Machine-learning estimates, not calculations

estimated HSE06 run on ordered zincblende InGaAs2, B_i migration, -1 charge state finished: migration barrier = 1.06 eV
ML-estimated HSE06 run on rutile SnO2, Ge_i migration, +4 charge state finished: migration barrier = 0.52 eV
ML-estimated r²SCAN run on zircon-type ZrSiO4, interstitial vanadium diffusion, +2 charge state finished: migration barrier = 0.94 eV
ML-predicted r²SCAN run on 3C-SiC, diffusion of carbon-site indium via carbon vacancies, -1 charge state finished: migration barrier = 6.04 eV